formula; symmetry; case; method; remark; transition level above valence band (+1/0) [eV]
InGaN2; I-42d; Tb on In's site; ML-r2SCAN with HSE06 band edges; "further charges may be stable; 4f levels left out"; 0.0
BaHgSe2; #26; La on the Ba site (La_Ba); ML-r2SCAN+rVV10 with HSE06 band edges; further charges may be stable; 1.5
Ba3Zn6FeP9; #164; native Zn interstitial (Zn_i); ML-DD-RSH-CAM; further charges may be stable; 0.6
SiSeS; #14; P on the Si site (P_Si); ML-hybrid DFT (HSE06); further charges may be stable; 2.0
AgAlTeSe; #24; La on the Ag site (La_Ag); ML-r2SCAN+rVV10 with HSE06 band edges; further charges may be stable; 1.7
Cu2 S4 Si1 Zn1; I-42m, no. 121; Pr-on-Cu substitution; ML-hybrid DFT (HSE06); "further charges may be stable; 4f levels left out"; 1.7
Cs2NaErCl6; Fm-3m; U on Er's site; ML-r2SCAN+rVV10 with HSE06 band edges; "further charges may be stable; 4f levels left out"; 2.6
Mn2MgGeTe4; #121; Ge on the Mg site (Ge_Mg); ML-r2SCAN+rVV10 with HSE06 band edges; further charges may be stable; 0.3
BeSiAsP; #9; O on the P site (O_P); ML-hybrid DFT (HSE06); further charges may be stable; 1.0
GeO2; #152; Ga on the Ge site (Ga_Ge); ML-PBE0; further charges may be stable; 1.0
NaSmSe2; #166; Tm on the Sm site (Tm_Sm); ML-hybrid DFT (HSE06); "further charges may be stable; 4f levels left out"; 0.0
MoSeS; #187; missing Mo atom (V_Mo); ML-hybrid DFT (HSE06); further charges may be stable; 0.3
Sr5Al6O14; P21/c; interstitial O; ML-r2SCAN with HSE06 band edges; further charges may be stable; 0.7
K6Si2O7; #14; C on the O site (C_O); ML-hybrid DFT (HSE06); further charges may be stable; 1.7
RbNaNiAs2; Cmcm; As vacancy; ML-DD-RSH-CAM; further charges may be stable; 0.9
Ca3CN3; #123; native N interstitial (N_i); ML-r2SCAN with HSE06 band edges; further charges may be stable; 0.4